Compound	Theory	Remark	Electron injection barrier [eV]
PdH on AlN(000-1)	ML-r2SCAN with HSE06 band edges	this method failed a lab check	2.50